## TiMoC2 in I41/amd
ML-DFT-r2SCAN results
reflectivity at 633 nm: 48.7 %

## Y3Ag6Ga5 in Immm, orthorhombic
ML-DFT-r2SCAN results
reflectivity at 633 nm: 59.8 %

## Ta2Si4W in P-1
ML-DFT-r2SCAN results
reflectivity at 633 nm: 49.2 %

## In2Zn7Ge in P-4m2
ML-DFT-r2SCAN results
reflectivity at 633 nm: 79.7 %

## Sc6As2Sb3S in C2/m, monoclinic
ML-DFT-r2SCAN results
reflectivity at 633 nm: 40.4 %

## Ca4PdAu3 in Pmm2
ML-DFT-r2SCAN results
reflectivity at 633 nm: 53.2 %

## Fe4Ni3B6Pt2 in Cmce, orthorhombic
ML-DFT-r2SCAN results
reflectivity at 633 nm: 56.0 %

## Pd5Ga2 in Cmcm, orthorhombic
ML-DFT-r2SCAN results
reflectivity at 633 nm: 61.3 %

## SrYAu10 in Pmmm, orthorhombic
ML-DFT-r2SCAN results
reflectivity at 633 nm: 61.8 %

## Mg2Ni2Ga in P4mm, tetragonal
ML-DFT-r2SCAN results
reflectivity at 633 nm: 56.8 %

## Sr5Ir2Ga5 in C2/m
ML-DFT-r2SCAN results
reflectivity at 633 nm: 54.3 %

## BaPt2Sb2 in I4/mmm, tetragonal
ML-DFT-r2SCAN results
reflectivity at 633 nm: 51.5 %

## TiRh6Mn5 in Immm
ML-DFT-r2SCAN results
reflectivity at 633 nm: 57.4 %

## Sr3Al3Zn6Co2 in Immm
ML-DFT-r2SCAN results
reflectivity at 633 nm: 58.4 %

## AgMoZn in Imm2
ML-DFT-r2SCAN results
reflectivity at 633 nm: 57.7 %

## SrZn2Be in P63/mmc, hexagonal
ML-DFT-r2SCAN results
reflectivity at 633 nm: 66.4 %